| Compound | Symmetry | Method | Absorption of a small sphere in water (400 to 700 nm) [μm²/μm³] |
|---|---|---|---|
| Mg2CuAu8 | Immm | ML-DFT (r2SCAN) | 24.3 |
| ScNi8P2 | C2/m, monoclinic | ML-DFT (r2SCAN) | 17.9 |
| Pt3In2Si | Cmcm, orthorhombic | ML-DFT (r2SCAN) | 18.7 |
| CaLa5Zn6 | Cmmm, orthorhombic | ML-DFT (r2SCAN) | 21.0 |
| BaNiGa2In | I-4m2, tetragonal | ML-DFT (r2SCAN) | 17.7 |
| Ga4InSb2 | Pmmn, orthorhombic | ML-DFT (r2SCAN) | 6.54 |
| Ba3Zn | P4/mmm, tetragonal | ML-DFT (r2SCAN) | 42.1 |
| Co3Zn2In2 | C2/m | ML-DFT (r2SCAN) | 14.9 |
| Ba4WP3 | Pmm2, orthorhombic | ML-DFT (r2SCAN) | 10.4 |
| Mg2LiSe | Amm2, orthorhombic | ML-r2SCAN+rVV10 | 21.5 |
| Sr2Mg3Zn4Al | P-4m2, tetragonal | ML-DFT (r2SCAN) | 22.5 |
| Bi2NiZn | P4/mmm, tetragonal | ML-DFT (r2SCAN) | 12.7 |
| Au2CuGe | P4/mmm | ML-DFT (r2SCAN) | 14.7 |
| ZnZrPt2Ga2 | P-3m1, trigonal | ML-DFT (r2SCAN) | 16.5 |
| CuV2S6 | P6/m, hexagonal | ML-r2SCAN+rVV10 | 12.7 |
| TiAg10Al2 | Fmmm, orthorhombic | ML-DFT (r2SCAN) | 17.0 |